Estimates for ideal, clean interfaces

ML-estimated r2SCAN+rVV10 gives cubic BaMoO₃ (100)/cubic SrHg (100) a work of separation of 2.7 J/m².
ML-estimated r2SCAN+rVV10 predicts that face-centered cubic Au (110)/zircon-type CaCrO₄ (100) (remark: this method failed a lab check: work of separation) has a work of separation of 0.6 J/m².
ML-estimated r2SCAN+rVV10 predicts that B2 ThTe (110)/hexagonal NbSe₂ (0001) has a work of separation of 1.8 J/m².
ML-estimated r2SCAN+rVV10 gives tetragonal SrMoO₄ (001)/rhombohedral NaInSe₂ (011̄2) a work of separation of 0.4 J/m².
ML-estimated r2SCAN+rVV10 gives Fd-3m SrPd2(110) on R-3m NaRhO2(0001) (remark: this method failed a lab check: work of separation) a work of separation of 1.2 J/m².
ML-estimated r2SCAN+rVV10 predicts that β-Ta₂N (0001)/hexagonal SrPd₅ (101̄0) has a work of separation of 5.1 J/m².
ML-estimated r2SCAN+rVV10 gives the SiC (112̄0) (4H structure)–Ag (111) interface (remark: this method failed its lab check) a work of separation of 1.9 J/m².
ML-estimated r2SCAN+rVV10 predicts that tetragonal HfH₂ (101)/cubic LiCl (100) (remark: this method failed a lab check: work of separation) has a work of separation of 0.3 J/m².
ML-estimated r2SCAN+rVV10 gives the OsB₂ (210) (ruthenium diboride structure)–TiN (001) interface (remark: this method has passed no lab check, and failed one on pairs that react) a work of separation of 1.7 J/m².
ML-estimated r2SCAN+rVV10 gives the TaSi₂ (101̄1) (C40 structure)–RuAl (110) interface (remark: this method has passed no lab check, and failed one on pairs that react) a work of separation of 4.3 J/m².
ML-estimated r2SCAN+rVV10 predicts that cubic MgAl₂O₄ (100)/tetragonal ZnSnP₂ (100) has a work of separation of 1.2 J/m².
ML-estimated r2SCAN+rVV10 gives F-43m ScPtSb(110) on I-42d AgInTe2(110) a work of separation of 1.5 J/m².
ML-estimated r2SCAN+rVV10 predicts that Pnma Ni2Si(001) on Fm-3m PbF2(110) (remark: this method failed a lab check: work of separation) has a work of separation of 0.8 J/m².
ML-estimated r2SCAN+rVV10 gives Pm-3m Ba3SnO(111) on P21/m PbTi3O7(001) (remark: this method failed a lab check: work of separation) a work of separation of 1.9 J/m².
ML-estimated r2SCAN+rVV10 predicts that face-centered cubic Pt (110)/cubic Nb₃Sn (110) has a work of separation of 6.2 J/m².
ML-estimated r2SCAN+rVV10 gives tetragonal Y₂BiO₂ (101)/hexagonal YB₂ (101̄1) a work of separation of 1.4 J/m².
ML-estimated r2SCAN+rVV10 gives fluorite-type PtIn₂ (110)/orthorhombic Bi₂O₂S (110) (remark: this method failed a lab check: work of separation) a work of separation of 0.6 J/m².
ML-estimated r2SCAN+rVV10 gives R-3m RbDyO2(10-14) on Pnma YF3(101) a work of separation of 0.9 J/m².
ML-estimated r2SCAN+rVV10 gives Pm-3m SrHg(111) on Pnnm CrB4(100) a work of separation of 2.3 J/m².
ML-estimated r2SCAN+rVV10 predicts that the TiO₂ (101) (anatase structure)–Tl (0001) interface (remark: this method failed a lab check: a work of adhesion's change between two substrates) has a work of separation of 0.5 J/m².
ML-estimated r2SCAN+rVV10 predicts that P63/mcm Y5Si3(0001) on P3112 V6C5(0001) has a work of separation of 3.8 J/m².
ML-estimated r2SCAN+rVV10 predicts that cubic BaNbO₃ (110)/monoclinic Ni₃Sn₄ (001) has a work of separation of 1.1 J/m².
ML-estimated r2SCAN+rVV10 predicts that chalcopyrite-type CuPN₂ (101)/tetragonal FeGa₃ (001) has a work of separation of 2.5 J/m².
ML-estimated r2SCAN+rVV10 predicts that cubic YPd₃ (100)/half-Heusler YNiSb (100) (remark: this method failed a lab check: work of separation) has a work of separation of 2.8 J/m².